{"compound": "Cs3Ba2H11Ir2", "space_group": "I4mm", "method": "ML-r2SCAN", "maximum polar LO phonon wavenumber [cm-1]": 1708}
{"compound": "FeCu6As2S7", "space_group": "Pnma", "method": "ML-r2SCAN and HSE06", "maximum polar LO phonon wavenumber [cm-1]": 383}
{"compound": "RaSr2S3", "space_group": "P-3m1", "method": "ML-r2SCAN+rVV10 and r2SCAN", "maximum polar LO phonon wavenumber [cm-1]": 277}
{"compound": "CdIn2Se2S2", "space_group": "C2", "method": "ML-r2SCAN and r2SCAN+rVV10", "maximum polar LO phonon wavenumber [cm-1]": 326}
{"compound": "NiGeTeO6", "space_group": "P312", "method": "ML-r2SCAN+U and HSE06", "maximum polar LO phonon wavenumber [cm-1]": 762}
{"compound": "boron fluoride oxide (BOF)", "space_group": "P21", "method": "ML-r2SCAN+rVV10 and r2SCAN", "maximum polar LO phonon wavenumber [cm-1]": 1553}
{"compound": "Ba3ZnPtO6", "space_group": "R-3c", "method": "ML-r2SCAN", "maximum polar LO phonon wavenumber [cm-1]": 608}
{"compound": "CdAl4P4S", "space_group": "R3m", "method": "ML-r2SCAN", "maximum polar LO phonon wavenumber [cm-1]": 502}